# Neural-network predictions for materials that may not exist (not simulated directly)

We ran ML-r2SCAN on the Mo–Ca antisite pair in MoCa2O4 [I41/acd, tetragonal] (charge: 0) and found that its antisite pair formation energy (nearby sites) is 2.4 eV.
When the V–Li antisite pair in VCd4Li3S8 [C2/c, monoclinic] (charge: 0) is calculated with ML-r2SCAN+rVV10, the antisite pair formation energy (nearby sites) is 1.4 eV.
When the Ga–Al antisite pair in ordered Ga0.5Al0.5N [P-4m2, tetragonal] (charge: 0) is calculated with ML-r2SCAN, the antisite pair formation energy (nearby sites) is 0.0 eV.
When the Mo–W antisite pair in WMo4Ni2O14 [P21, monoclinic] (charge: 0) is calculated with ML-r2SCAN, the antisite pair formation energy (nearby sites) is -0.1 eV.